Estimated by a model fitted to DFT

At the ML-HSE06 level, Sc on In's site next to interstitial H in zinc-blende InP shows a binding energy in the neutral charge state of 0.22 eV.